Machine-learning estimates, not calculations

[ML-r2SCAN+rVV10] ZrGe₂(010)/YAlO₃(100) (remark: this method failed a lab check: work of separation): work of interfacial separation = 1.52 J m-2
[ML-r2SCAN+rVV10] IrGe₄(0001)/Zn(101̄0): work of interfacial separation = 1.89 J m-2
[ML-r2SCAN+rVV10] Na(110)/YB₆(110): work of interfacial separation = 1.64 J m-2
[ML-r2SCAN+rVV10] TaSe₃(001)/SrZn₂P₂(0001) (remark: this method failed a lab check: work of separation): work of interfacial separation = 0.51 J m-2
[ML-r2SCAN+rVV10] AlGaAs₂(100) [zincblende (110)]/SrSnO₃(010): work of interfacial separation = 1.87 J m-2
[ML-r2SCAN+rVV10] Ba₂CaWO₆(112)/Co₃O₄(110): work of interfacial separation = 2.1 J m-2
[ML-r2SCAN+rVV10] Sc₅Si₃(101̄0)/GaAs(110) (remark: this method failed a lab check: work of separation): work of interfacial separation = 2.14 J m-2
[ML-r2SCAN+rVV10] FeAl₆(100)/Ba₂Nb₅O₉(001): work of interfacial separation = 1.54 J m-2
[ML-r2SCAN+rVV10] MoC(112̄0)/YScO₃(100) (remark: this method failed a lab check: work of separation): work of interfacial separation = 1.58 J m-2
[ML-r2SCAN+rVV10] NbTe₂(201̄)/SrZn₂P₂(0001) (remark: this method failed a lab check: work of separation): work of interfacial separation = 0.43 J m-2
[ML-r2SCAN+rVV10] AgIn₅Se₈(001)/GaAs(100): work of interfacial separation = 1.04 J m-2
[ML-r2SCAN+rVV10] SrCuAs(101̄0)/KGa₃(112): work of interfacial separation = 1.2 J m-2
[ML-r2SCAN+rVV10] SiTe₂(011̄1)/BaSiN₂(010) (remark: this method failed a lab check: work of separation): work of interfacial separation = 0.52 J m-2
[ML-r2SCAN+rVV10] Zr₂Ni(101)/hexagonal C(0001): work of interfacial separation = 1.2 J m-2
[ML-r2SCAN+rVV10] Ta(100)/TmOI(001) (remark: this method failed a lab check: work of separation): work of interfacial separation = 0.78 J m-2
[ML-r2SCAN+rVV10] PbSb₂O₆(112̄0)/rhombohedral LaAlO₃(101̄1): work of interfacial separation = 2.05 J m-2
[ML-r2SCAN+rVV10] NiMnSb(100)/Pt(111): work of interfacial separation = 3.8 J m-2
[ML-r2SCAN+rVV10] Pm-3m LaCd(111) on R-3c Al2O3(0001) (remark: this method failed a lab check: work of separation): work of interfacial separation = 2.04 J m-2
[ML-r2SCAN+rVV10] TiO(201̄)/PbF₄(001) (remark: this method failed a lab check: work of separation): work of interfacial separation = 6.93 J m-2
[ML-r2SCAN+rVV10] I4/mmm MoSi2(110) on P-3m1 PdTe2(0001): work of interfacial separation = 1.45 J m-2
[ML-r2SCAN+rVV10] Ta₂N(101̄0)/rhombohedral GeTe(112̄0) (remark: this method failed a lab check: work of separation): work of interfacial separation = 2.36 J m-2
[ML-r2SCAN+rVV10] P6/mmm YCu5(0001) on F-43m AlSb(111)B (remark: this method failed a lab check: work of separation): work of interfacial separation = 2.3 J m-2
[ML-r2SCAN+rVV10] HfSiS(001)/FeNi₃(111): work of interfacial separation = 1.96 J m-2
[ML-r2SCAN+rVV10] Nb₃B₂(100)/TbPO₄(110) (remark: this method failed a lab check: work of separation): work of interfacial separation = 1.56 J m-2